Estimates, from a fitted model

For each compound: ML-estimated E_g [electron-volts]; ML-estimated highest zone-center phonon frequency [cm⁻¹]
K0.11H0.15MnO1.85Br0.2 (I4/m) is 1.55 1192
Be₀.₂Hg₀.₈Te is 0.36 420
Al0.05In0.95P is 1.48 363
Hg₃Bi₂(SeCl₄)₂ is 3.09 291
Zn₀.₃₆S₀.₅₅Ga₀.₆₄P₀.₄₅ is 2.42 398
CsNaGeI₄ is 2.19 177
KAs₂ is 1.23 289
Ag₂SiTe₃ (Cc) is 0.82 382